Machine-learned estimates follow: all values approximate what the named method would give, and none is a calculation or measurement. Some random noise has been added.

The ML-predicted r2SCAN prediction for the interfacial work of separation of an interface holding S at 10.0 atoms per nm² between K(110) and Hf-ended aluminium diboride-type HfB2(0001) (remark: not checked against measurements) is 1.02 J/m2.
In the case of the Ag(111)/orthorhombic perovskite-type LaScO3(001) interface with P at a coverage of 1/3 ML (remark: this method failed a lab check: a work of adhesion's change between two substrates), the work of separation (relaxed, with the impurity staying on whichever surface gives the lower energy) from ML-predicted r2SCAN+rVV10 is about 1.24 J/m².
With ML-predicted r2SCAN+rVV10, the relaxed adhesion energy (work per area to split the interface, minimized over which surface keeps the impurity) for Au(111) bonded to Nb-ended NbB2(0001) (aluminium diboride structure) with 11.0 atoms/nm² of Cl in between (remark: this method has passed no lab check, and failed one on pairs that react) is 0.53 J/m².
If ML-predicted r2SCAN+rVV10 is used for the Ru(0001)-on-MoO2(100) (tugarinovite structure) interface carrying P at 3/4 monolayer coverage (remark: this method has passed no lab check, and failed one on pairs that react), the resulting relaxed adhesion energy (work per area to split the interface, minimized over which surface keeps the impurity) is 1.2 J/m².
This section concerns the W(110)/LaOBr(001) (matlockite structure) boundary decorated with B at a coverage of 0.42 ML (remark: not checked against measurements), whose relaxed interfacial work of separation in ML-predicted r2SCAN is 0.1 J/m2.
Based on ML-predicted r2SCAN+rVV10, the relaxed separation energy per unit area for the In(101)/rock salt-type HfC(110) stack with 10.8 S atoms per square nanometre between the layers (remark: this method has passed no lab check, and failed one on pairs that react) is estimated at 0.9 J/m2.
For reference, the ML-predicted r2SCAN+rVV10 relaxed interfacial work of separation for an interface holding 8.5 atoms/nm² of Al between Ru(0001) and SrF2(110) (fluorite structure) (remark: this method failed a lab check: a work of adhesion's change between two substrates) is 0.7 J/m2.
If ML-predicted r2SCAN+rVV10 is used for Cu(001) on ζ-Fe2N-type Mo2C(111) with H at 0.25 monolayer coverage where the two meet (remark: this method has passed no lab check, and failed one on pairs that react), the resulting film-substrate work of separation (including relaxation, with the impurity remaining on the surface where it is more stable) is 2.75 J/m².
For a system consisting of Au(111) on TiSi(001) (FeB structure) with Cr impurities at 8.5e14 cm⁻² between them (remark: not checked against measurements), the ML-predicted r2SCAN work of separation after relaxation is 3.00 J/m2.
Method: ML-predicted r2SCAN; property: relaxed separation energy per unit area; structure: Sn(100) on β-YF3-type YF3(010) with 1.3e15 Mg atoms per square centimetre between them (remark: not checked against measurements); value: 0.3 J/m².
The ML-predicted r2SCAN+rVV10 value of the film-substrate work of separation (including relaxation, with the impurity remaining on the surface where it is more stable) for the Co(0001)/N-ended δ-MoN-type MoN(11-20) boundary decorated with 12.5 Cl atoms per square nanometre (remark: this method has passed no lab check, and failed one on pairs that react) is about 1.30 J/m².
